ML-r²SCAN+rVV10 predicts that a neutral missing selenium atom (v_{Se}) in rhombohedral CdTl4Sb4Se (space group No. 160) (Se-rich conditions) has a defect formation enthalpy ΔH_f of 2.35 eV.